Approximate values from a learned model (not simulated directly):

With ML-DFT (r2SCAN), we obtain for Ni₂AlGa₉ (#123) a plasmonic quality −ε1/ε2 at 633 nm of 0.80.

With ML-r²SCAN+rVV10, we obtain for In₆SnIr₃Pd₅ (#164) a plasmonic quality −ε1/ε2 at 633 nm of 0.28.

Calculations on Ta₃NiIn₃Si₂ (#189) with ML-DFT (r2SCAN) yield a plasmonic quality −ε1/ε2 at 633 nm of 0.01.

Calculations on SrPtTc₂ (#63) with ML-DFT (r2SCAN) yield a plasmonic quality −ε1/ε2 at 633 nm of 0.05.

Calculations on LiPtCuMo (#216) with ML-DFT (r2SCAN) yield a plasmonic quality −ε1/ε2 at 633 nm of 0.16.

Calculations on ScNiRuP₂ (#119) with ML-DFT (r2SCAN) yield a plasmonic quality −ε1/ε2 at 633 nm of 0.05.

With ML-DFT (r2SCAN), we obtain for Ba₂Ca₃La₃₀Zr₂₅ (#65) a plasmonic quality −ε1/ε2 at 633 nm of 0.40.

With ML-DFT (r2SCAN), we obtain for CeTmAlGe₂Ru₃ (#10) a plasmonic quality −ε1/ε2 at 633 nm of 0.01.

Calculations on WPt₁₀Au₄ (#12) with ML-DFT (r2SCAN) yield a plasmonic quality −ε1/ε2 at 633 nm of 0.53.

Calculations on LaAgAu (#44) with ML-DFT (r2SCAN) yield a plasmonic quality −ε1/ε2 at 633 nm of 0.73.

With ML-DFT (r2SCAN), we obtain for Ti₂NiSi (#38) a plasmonic quality −ε1/ε2 at 633 nm of 0.04.

With ML-DFT (r2SCAN), we obtain for Sc₂IrPd₃Ge₂ (#2) a plasmonic quality −ε1/ε2 at 633 nm of 0.00.

With ML-DFT (r2SCAN), we obtain for La₆Al₁₄Co₄Pt₉ (#166) a plasmonic quality −ε1/ε2 at 633 nm of 0.14.

With ML-DFT (r2SCAN), we obtain for Pd₄MgPtCu₂ (#166) a plasmonic quality −ε1/ε2 at 633 nm of 0.51.

With ML-DFT (r2SCAN), we obtain for Ba3MgZnSi5 (P1) a plasmonic quality −ε1/ε2 at 633 nm of 0.01.

Calculations on Sr2LaAl3 (Cmmm) with ML-DFT (r2SCAN) yield a plasmonic quality −ε1/ε2 at 633 nm of 0.21.

With ML-DFT (r2SCAN), we obtain for Ac₅Sc₃Sr₈ (#166) a plasmonic quality −ε1/ε2 at 633 nm of 0.56.

With ML-DFT (r2SCAN), we obtain for AgAuPt (#63) a plasmonic quality −ε1/ε2 at 633 nm of 0.51.

With ML-DFT (r2SCAN), we obtain for IrPdCuBa (Cmcm) a plasmonic quality −ε1/ε2 at 633 nm of 0.04.

Calculations on Ca3Au2Cu9 (Immm) with ML-DFT (r2SCAN) yield a plasmonic quality −ε1/ε2 at 633 nm of 0.90.

Calculations on Ti2Zn4In4Cu4Pd5 (Immm) with ML-DFT (r2SCAN) yield a plasmonic quality −ε1/ε2 at 633 nm of 0.28.

With ML-DFT (r2SCAN), we obtain for Eu₃Sc₃Ti₇B₆ (#125) a plasmonic quality −ε1/ε2 at 633 nm of 0.02.

Calculations on Sr₂Pd₄ZnN₃ (#115) with ML-DFT (r2SCAN) yield a plasmonic quality −ε1/ε2 at 633 nm of 0.15.

Calculations on IrPd3 (I4/mmm) with ML-DFT (r2SCAN) yield a plasmonic quality −ε1/ε2 at 633 nm of 0.99.

Calculations on Cu₂PtIn (#107) with ML-r²SCAN+rVV10 yield a plasmonic quality −ε1/ε2 at 633 nm of 0.85.

With ML-DFT (r2SCAN), we obtain for Ba₃Hg₂ (#127) a plasmonic quality −ε1/ε2 at 633 nm of 0.95.

With ML-DFT (r2SCAN), we obtain for Sr2Au3Rh5 (Ibam) a plasmonic quality −ε1/ε2 at 633 nm of 0.37.

With ML-DFT (r2SCAN), we obtain for Sr₃La₄Sc₂Al₃ (#99) a plasmonic quality −ε1/ε2 at 633 nm of 0.33.

Calculations on CsBa₅Al₄Nb₂Se₁₈ (#47) with ML-DFT (r2SCAN) yield a plasmonic quality −ε1/ε2 at 633 nm of 0.00.

Calculations on BaNiCoGe (#129) with ML-DFT (r2SCAN) yield a plasmonic quality −ε1/ε2 at 633 nm of 0.20.

Calculations on BaGd₃Zn₃ (#65) with ML-DFT (r2SCAN) yield a plasmonic quality −ε1/ε2 at 633 nm of 0.19.

With ML-r²SCAN+rVV10, we obtain for HfTiCO (#160) a plasmonic quality −ε1/ε2 at 633 nm of 0.53.